Machine-learning estimates, not calculations

| compound | space group | case | functional | remark | result |
|---|---|---|---|---|---|
| rutile TiO2 | - | P-on-Ti substitution in the first coordination shell of Ga occupying one Ti site | ML-predicted HSE06 | shallow levels aren't counted | +2/0 ionization level above the VBM 0.33 eV |
| 4H-SiC | P63mc | nearest-neighbor pair of an O interstitial and Ge in place of one C atom | estimated HSE06 | shallow levels aren't counted | transition level for +2/+1 relative to the VBM 0.76 eV |
| monoclinic ZrO2 | - | F_O-Mn_Zr pair | ML-HSE06 | shallow levels aren't counted | location of ε(+1/0) above the valence band edge 1.69 eV |
| diamond | - | S_C substitutional defect directly beside a single Re atom replacing C | ML-HSE06 | shallow levels aren't counted | transition level for +4/+3 relative to the VBM 0.25 eV |
| hexagonal La2O3 | P-3m1 | substitutional Be on the La sublattice next to C substituting for O | estimated HSE06 | shallow levels aren't counted | (+1/-1) level measured from the valence band maximum 3.53 eV |
| beta-Si3N4 | - | Nb substituting for Si adjacent to a vacancy on the N sublattice | ML-estimated HSE06 | shallow levels aren't counted | -1/-2 thermodynamic level (from VBM) 4.39 eV |
| α-Al2O3 | - | Ba on Al's site next to a vacancy of Al | estimated HSE06 | shallow levels aren't counted | energy of the -1/-2 transition above the valence band top 2.29 eV |
| rutile SnO2 | - | S_O-Se_O pair | ML-HSE06 | shallow levels aren't counted | thermodynamic +2/0 level above the valence band 1.6 eV |
| diamond cubic Si | Fd-3m | Mn_i defect immediately neighbouring C on the Si sublattice | ML-HSE06 | shallow levels aren't counted | transition level above valence band (+1/0) 0.84 eV |
| Hf0.5Zr0.5O2 in hafnia's polar orthorhombic form, with Hf and Zr in alternate (001) planes | - | K on Hf's site next to Si on O's site | surrogate HSE06 | shallow levels aren't counted | ε(-1/-3) − E_V 3.65 eV |
| monoclinic HfO2 | - | nearest-neighbor pair of Ta on the Hf site and Cd substituting for Hf | ML-predicted HSE06 | shallow levels aren't counted | energy of the -2/-3 transition above the valence band top 5.6 eV |
| hexagonal BN | - | interstitial Co next to interstitial H | estimated HSE06 | shallow levels aren't counted | +1/0 thermodynamic level (from VBM) 2.68 eV |
| β-Ga2O3 | - | first-neighbour pair formed by the S-on-O substitution and an interstitial Fe atom | estimated HSE06 | shallow levels aren't counted | ε(+4/+2) above the valence band maximum 1.12 eV |
| HfSiO4 | I41/amd | F on O's site next to Mo on Hf's site | surrogate HSE06 | shallow levels aren't counted | (-3/-4) level measured from the valence band maximum 7.08 eV |
| zinc-blende InP | - | nearest-neighbour configuration of one Cr atom in an interstitial position and Sb substituting for In | ML-HSE06 | shallow levels aren't counted | +1/0 thermodynamic level (from VBM) 1.3 eV |
| rutile GeO2 | P42/mnm | nearest-neighbor pair of substitutional S on the O sublattice and Al in place of one Ge atom | ML-HSE06 | shallow levels aren't counted | +5/+3 charge-state transition energy above the VBM 0.3 eV |